Output of a DFT surrogate (not first-principles results).

| crystal | space group | method | spin polarization of the current [%] |
|---|---|---|---|
| HfCo6Zn6 | Immm | ML-r²SCAN | 63 |
| GdPd2Si | Pnma | ML-r²SCAN | 2 |